Estimated by a model fitted to DFT

According to estimated HSE06, a complex of In at a site normally held by Si and Zr occupying one Si site at nearest-neighbour separation in silicon has a stabilization energy of the pair in In_Si(0) + Zr_Si(0) → In_Si–Zr_Si(0) of 0.36 eV. According to ML-estimated HSE06, Cr at an interstitial site in the first coordination shell of interstitial H in zinc-blende AlAs (F-43m) has a complex binding energy, Cr_i(+1) + H_i(-1) → Cr_i–H_i(0) of 1.05 eV. According to estimated HSE06, Al on the Hf sublattice immediately neighbouring an interstitial Mn atom in HfZrO4 (Pc) (an ordered alloy) has an equilibrium binding energy at mid-gap of 1.48 eV. According to ML-predicted HSE06, Ca on the Si site paired with a Cu atom occupying a Si site in sinoite (Si2N2O) has a binding energy (positive if they attract) (between neutral defects) of 1.48 eV.